A fitted model's guesses for possibly hypothetical materials:

NaO5I12 in P-1, (-111)-oriented surface / ML-DFT-r2SCAN / ΔE_F* (r2SCAN) 0.53 eV
cadmium indate (CdIn2O4) in I-4, (110)-oriented surface / ML-RPBE / RPBE-calculated hydrogen adsorption energy ΔE_H* -0.61 eV
La2Ni4AgSi3 in P-4m2, (001)-oriented surface / ML-RPBE / RPBE-calculated nitrogen adsorption energy ΔE_N* -1.04 eV
WCu3 in P-3m1, (10-12)-oriented surface / ML-RPBE / RPBE-calculated hydrogen adsorption energy ΔE_H* -0.51 eV
HfPd3 in Pmmn, (021) surface / an ML model of the study of adsorption in HSE06 (starting from r2SCAN's structures) / adsorption energy E_ads of H at the HSE06 level -0.65 eV
DyCoC2 in Amm2, (106)-oriented surface / ML-RPBE / RPBE-calculated nitrogen adsorption energy ΔE_N* -0.39 eV
TiWN2 in P4/mmm, (110)-oriented surface / ML-RPBE / RPBE-calculated nitrogen adsorption energy ΔE_N* -0.13 eV
yttrium(III) telluride (Y2Te3) in Fddd, (001)-oriented surface / an ML model of the study of adsorption in HSE06 (starting from r2SCAN's structures) / HSE06 adsorption energy of CO -0.55 eV